Estimates for ideal, clean interfaces

We ran ML-estimated r2SCAN+rVV10 on cubic LaNi2(110) grown on orthorhombic Sb2Se3(100) (remark: this method failed a lab check: work of separation) and found that its work of separation is 2.1 J/m².
When tetragonal Ta5Si3(110) grown on cubic SrHg(111) is calculated with ML-estimated r2SCAN+rVV10, the work of separation is 2.2 J/m².